Calculated results with some random noise added

According to approximate HSE06, a N atom occupying an O site beside Ga on the Al site in theta-Al2O3 has a pair binding energy for a Fermi level at mid-gap of 0.01 eV.
At the approximate HSE06 level, the Mn_Ga-F_i pair in alpha-GaN (remark: Mn_Ga–F_i can rearrange into a lower defect; F_i can rearrange into a lower defect) shows a binding energy associated with Mn_Ga(0) + F_i(-1) → Mn_Ga–F_i(-1) of 0.73 eV.